Neural-network predictions:

Mg-Mn-Be-Cu compound MgMnBe₈Cu₁₀ (space group P4/mmm) by ML-r²SCAN => shear modulus 71 GPa
Zn₂HfSe₄ (zinc hafnium selenide) (space group I-4), point defect Vac_Zn by ML-r2SCAN+rVV10 with HSE06 band edges (remark: further charges may be stable) => (0/1-) acceptor level above the valence band 0.72 eV